## Al2MoO6 (P321)
ML-DFT (r2SCAN) results
remark: without LO-TO splitting
highest zone-center phonon: 881 cm-1

## Cd2BeO3 (I4_1/acd)
ML-DFT (r2SCAN) results
remark: without LO-TO splitting
highest zone-center phonon: 813 cm-1

## Sr4LaO6 (R-3c)
ML-r²SCAN+U results
remark: without LO-TO splitting
highest zone-center phonon: 484 cm-1

## BaGeSe3 (C2/m)
ML-r²SCAN+rVV10 results
remark: without LO-TO splitting
highest zone-center phonon: 319 cm-1